Values estimated by a neural network for real and hypothetical materials (not first-principles results):

At the ML-r²SCAN+U level, ZnSnNb2O8 in P2 (at 300 K) shows a four phonon percent of heat carrying phonons scattering of 6.7.

According to ML-r²SCAN+rVV10, Ca3InPS7 in Pnma, No. 62 (300 K) has a four phonon percent of heat carrying phonons scattering of 16.2.

At the ML-r²SCAN+rVV10 level, Eu2SbGaS5 in Cmc21, No. 36 (300 K) shows a four phonon percent of heat carrying phonons scattering of 9.1.

According to ML-r2SCAN, YTmPtO5 in P63/mmc, No. 194 (300 K) has a four phonon percent of heat carrying phonons scattering of 4.28.